At the ML-r2SCAN+rVV10 with HSE06 band edges level, the Pm-3m ScAl3(100)/Pnma Na2S5(001) interface (remark: this method failed a lab check) shows an electron barrier of 1.49 eV.